crystal; symmetry; case; theory; result
triclinic C14H28TiN2O12; P-1; (001) surface, from the bulk band edges; ML-r2SCAN+U+rVV10; ionization potential 5.95 eV
monolayer WSi2N4 on VTe2; -; -; ML-r2SCAN+rVV10; unrelaxed work of separation 0.29 J/m²
monoclinic K4Rb2GeSb2S13; C2/c; -; ML-r2SCAN+rVV10; electron effective mass 2.10 m_e
tetragonal Mn2GaGe3; P4/mmm; -; ML-r2SCAN; predicted band gap 0.00 eV